A fitted model's guesses for possibly hypothetical materials (not calculations)

| formula | symmetry | system | theory | remark | transition level above valence band (+1/0) [eV] |
|---|---|---|---|---|---|
| Li3Sb | No. 194 | O at the Sb position | ML-HSE06 | further charges may be stable | 0.8 |
| BiCuHgTe3 | No. 19 | Cu on the Hg site | ML-HSE06 | further charges may be stable | 0.0 |
| SnSe | Pnma | P on Sn's site | ML-HSE06 | further charges may be stable | 0.9 |
| rhombohedral AgO3Ta | No. 161 | Sn at the Ta position | ML-DD-RSH-CAM | further charges may be stable | 0.7 |
| TlFeTe2 | C2/c | Te on Tl's site | ML-HSE06 | further charges may be stable | 0.7 |
| O2Pb | No. 164 | O vacancy | ML-r2SCAN+rVV10 with HSE06 band edges | further charges may be stable | 1.5 |
| S2Si | No. 14 | B at the Si position | ML-DD-RSH-CAM | further charges may be stable | 1.1 |
| GeO3Zn | No. 167 | O self-interstitial | ML-r2SCAN with HSE06 band edges | further charges may be stable | 1.1 |
| Ca4MgN6Si2 | No. 70 | N vacancy | ML-r2SCAN with HSE06 band edges | further charges may be stable | 2.7 |
| BP | No. 186 | H in an interstitial position | ML-HSE06 | further charges may be stable | 0.8 |
| Ga3InO6 | No. 2 | Sn at the In position | ML-DD-RSH-CAM | further charges may be stable | 5.1 |
| Ba4Nb2O12Te | No. 160 | O self-interstitial | ML-r2SCAN with HSE06 band edges | further charges may be stable | 1.2 |
| BeTe3Zn2 | No. 36 | Al at the Be position | ML-r2SCAN+rVV10 with HSE06 band edges | further charges may be stable | 2.3 |
| S5Th2 | No. 60 | I at the S position | ML-r2SCAN with HSE06 band edges | further charges may be stable | 1.8 |
| Ga4GeSe7 | No. 7 | Se on the Ga site | ML-HSE06 | further charges may be stable | 0.7 |
| CaO6V2 | No. 12 | O self-interstitial | ML-r2SCAN with HSE06 band edges | further charges may be stable | 1.7 |
| GaIn3P4 | P-43m | interstitial In | ML-HSE06 | further charges may be stable | 1.6 |
| Ag3NbS4 | P-43m | S vacancy | ML-DD-RSH-CAM | further charges may be stable | 0.5 |
| monoclinic double perovskite CaMoO6Sr2 | - | Mg at the Ca position | ML-r2SCAN with HSE06 band edges | further charges may be stable | 1.0 |
| BaSbO2Cl | Cmcm | Te on Sb's site | ML-r2SCAN with HSE06 band edges | further charges may be stable | 2.7 |
| Li4O5U | No. 87 | S at the O position | ML-r2SCAN with HSE06 band edges | further charges may be stable | 1.0 |
| MgN2Zr | No. 166 | Ti at the Mg position | ML-r2SCAN with HSE06 band edges | further charges may be stable | 2.0 |
| HgCd3Se4 | P-43m | interstitial Cd | ML-HSE06 | further charges may be stable | 1.1 |
| GeNa4O4 | No. 2 | H at the O position | ML-HSE06 | further charges may be stable | 3.6 |